Estimates for ideal, clean interfaces

We ran surrogate r2SCAN+rVV10 on a Ni3Se2 (01-12) (R32)/Ir3Ge7 (110) (Im-3m) stack and found that its work of separation W_sep is 1.91 J m⁻². We ran surrogate r2SCAN+rVV10 on P63/mmc Sr(10-10) on I4/mcm Cr5B3(101) and found that its work of separation W_sep is 2.43 J m⁻². We ran surrogate r2SCAN+rVV10 on a RhSi (110) (P213)/LaOF (100) (P4/nmm) stack (remark: this method failed a lab check: work of separation) and found that its work of separation W_sep is 1.1 J m⁻². We ran surrogate r2SCAN+rVV10 on a KLaTe2 (01-12) (R-3m)/CdSe (10-10) (P63mc) stack and found that its work of separation W_sep is 0.31 J m⁻². When CuAu (101) deposited on sinoite-type Si2N2O (010) is calculated with surrogate r2SCAN+rVV10 (remark: this method failed its lab check), the work of separation W_sep is 1.4 J m⁻². When a Ni (110) (Fm-3m)/RuSb2 (010) (Pnnm) stack is calculated with surrogate r2SCAN+rVV10 (remark: this method failed a lab check: work of separation), the work of separation W_sep is 2.39 J m⁻². We ran surrogate r2SCAN+rVV10 on a CrB (010) (Cmcm)/ZnGa2O4 (100) (Fd-3m) stack (remark: this method failed a lab check: work of separation) and found that its work of separation W_sep is 2.96 J m⁻². We ran surrogate r2SCAN+rVV10 on a MgSe (100) (Fm-3m)/WSe2 (0001) (P63/mmc) stack and found that its work of separation W_sep is 0.32 J m⁻². When a Ti3AlC (110) (Pm-3m)/Ta (111) (Im-3m) stack is calculated with surrogate r2SCAN+rVV10, the work of separation W_sep is 5.08 J m⁻². We ran surrogate r2SCAN+rVV10 on an Ir (110) (Fm-3m)/YIr2 (110) (Fd-3m) stack and found that its work of separation W_sep is 5.91 J m⁻². We ran surrogate r2SCAN+rVV10 on a ScAl3C3 (0001) (P63/mmc)/GeTe (11-20) (R3m) stack and found that its work of separation W_sep is 1.76 J m⁻². When P4/mmm MnIr(112) on P-3m1 Pr2O2Se(0001) is calculated with surrogate r2SCAN+rVV10 (remark: this method failed a lab check: work of separation), the work of separation W_sep is 1.72 J m⁻². When I4/mcm CuAl2(110) on P3121 GeO2(01-11) is calculated with surrogate r2SCAN+rVV10 (remark: this method failed a lab check: work of separation), the work of separation W_sep is 2.71 J m⁻². We ran surrogate r2SCAN+rVV10 on Fm-3m KF(100) on I-4 Cu2ZnSnSe4(001) and found that its work of separation W_sep is 0.48 J m⁻². When Cmcm NiB(010) on R-3 Ba2BiSbO6(01-12) is calculated with surrogate r2SCAN+rVV10 (remark: this method failed a lab check: work of separation), the work of separation W_sep is 0.72 J m⁻². When Co (0001) deposited on Zr-terminated orthorhombic perovskite-type SrZrO3 (010) is calculated with surrogate r2SCAN+rVV10 (remark: this method failed a lab check: a work of adhesion's change between two substrates), the work of separation W_sep is 1.55 J m⁻². We ran surrogate r2SCAN+rVV10 on a LaMg2 (110) (Fd-3m)/CaCl2 (110) (Pnnm) stack (remark: this method failed a lab check: work of separation) and found that its work of separation W_sep is 0.61 J m⁻². We ran surrogate r2SCAN+rVV10 on a SrGa4 (103) (I4/mmm)/Mo3B2 (100) (P4/mbm) stack and found that its work of separation W_sep is 2.78 J m⁻². When a Pt2Si3 (0001) (P63/mmc)/Ca5P3O12F (11-20) (P63/m) stack is calculated with surrogate r2SCAN+rVV10 (remark: this method failed a lab check: work of separation), the work of separation W_sep is 0.92 J m⁻². We ran surrogate r2SCAN+rVV10 on a RbF (100) (Fm-3m)/Th2N2Te (101) (I4/mmm) stack and found that its work of separation W_sep is 0.76 J m⁻². When I-42m Cu2CdSiTe4(103) on R-3m NaRhO2(0001) is calculated with surrogate r2SCAN+rVV10, the work of separation W_sep is 0.76 J m⁻². We ran surrogate r2SCAN+rVV10 on a CoSn (20-21) (P6/mmm)/PdCu3 (110) (Pm-3m) stack and found that its work of separation W_sep is 2.66 J m⁻². When a CoSn2 (100) (I4/mcm)/HfC (100) (Fm-3m) stack is calculated with surrogate r2SCAN+rVV10, the work of separation W_sep is 1.47 J m⁻². We ran surrogate r2SCAN+rVV10 on a Nb3Au (111) (Pm-3n)/CuCl (111)A (F-43m) stack (remark: this method failed a lab check: work of separation) and found that its work of separation W_sep is 2.43 J m⁻².